A neutral Al-site vacancy in monoclinic BaAl4O7 (C2/c, No. 15) (Al-rich) was studied in ML-r2SCAN meta-GGA, where its ΔEf without atomic relaxation equals 14.0 eV.
trigonal CsYSnCl6 (P312, No. 149) was studied in ML-r2SCAN + SOC, where its valence-band spin splitting equals 16.40 meV.
Within ML-r2SCAN meta-GGA, Mg5ZrZn6 (Cmmm) is found to have a small-sphere absorption in water over the 700–1350 nm range of 3.26 μm²/μm³.
Bi0.62Ge0.38O1.067N0.415 glass was studied in ML-r2SCAN with HSE06's shift (remark: a learned potential made the glass; this method failed a lab check), where its n (λ = 633 nm) equals 2.336.
Within ML-r2SCAN+rVV10, Cs3AlIn3As5 (C2) is found to have a predicted direct band gap deformation potential ∂Eg,dir/∂ln V of -2.66 eV.
Within ML-r2SCAN meta-GGA, Au3PdSn4 (Pm) is found to have a C12 of 85 GPa.
orthorhombic GaF2 (Pbca, No. 61) was studied in ML-r2SCAN shifted to the HSE06 gap, where its direct optical absorption coefficient α at λ = 589 nm equals 0.0 per μm.
Within ML-r2SCAN+U, monoclinic Cu5Cr2F12 (C2/m, No. 12) is found to have an n-type DOS effective mass of 10.3 m0.
Sc2NiP6 (Pbam) was studied in ML-r2SCAN meta-GGA, where its resistivity–mean free path product (ρλ) equals 37.1 ×10⁻¹⁶ Ω m².
Within ML-r2SCAN meta-GGA, Pd6CuIn2 (P42/mnm) is found to have a percentage of solar radiation absorbed by an opaque slab of 34.2 %.
Within ML-r2SCAN meta-GGA, Al3In3Sn3O14 (P-1) is found to have a vibrational free energy F_vib at T = 600 K of -39 meV/atom.
Interstitial F in CsHF2 (I4/mcm) (in the growth that favours it most) was studied in ML-r2SCAN with HSE06 band edges (remark: further charges may be stable), where its defect formation energy at the valence band maximum (q = -1) equals 4.14 eV.